At the ML-r²SCAN level, MgMnCu4Si4Mo3 (R3) shows a shear modulus of 81 GPa.

At the ML-PBEsol level, Mn2Rh9Zn (P4/mmm) shows a shear modulus of 124 GPa.

At the ML-PBEsol level, KLi4Ag3Cl12 (Im-3) shows a shear modulus of 11.8 GPa.

According to ML-r²SCAN, BaRhSnGe2 (I4mm) has a shear modulus of 36.2 GPa.